Estimated by a model fitted to DFT

B2 PrMg (111) on top of rhombohedral nickel bromide (0001) by ML-predicted r2SCAN+rVV10 (remark: this method failed a lab check: work of separation) -> ideal work of separation 1.08 J m⁻²
Li(110) on V-ended V3Si(111) (A15 structure) by ML-predicted r2SCAN+rVV10 (remark: this method has passed no lab check, and failed one on pairs that react) -> ideal work of separation 2.14 J m⁻²